Estimates, from a fitted model

RbYbF4 features an ML-estimated heat of formation of -3.9 eV/atom.

TlCu2I2 (ML-estimated enthalpy of formation from the elements: -0.27 eV per atom)

The ML-estimated formation enthalpy of GdCuO₃ at room temperature is -2.3 eV/at..

The ML-estimated enthalpy of formation from the elements of ScGa₂F₉ is of order -3.37 eV/atom.

As for Fd3̄m HgAu₂, its ML-estimated heat of formation is -0.03 eV/at..

It is well established that the ML-estimated enthalpy of formation from the elements of TeC₂S₅ is 0.19 eV/atom.

Importantly, the ML-estimated ΔH_f of Mo₂O₅F₂ is -2.1 eV per atom.

Importantly, the ML-estimated formation energy of Pt₂SrAl is -0.90 eV/at..

Chapter 3 focuses on Sr₂N₃, with an ML-estimated formation enthalpy of -0.58 eV/at..

Caption: Rb₀.₀₆Cs₀.₉₄Br (Pm3̄m) unit cell. ML-estimated formation enthalpy per atom: -2.1 eV atom⁻¹.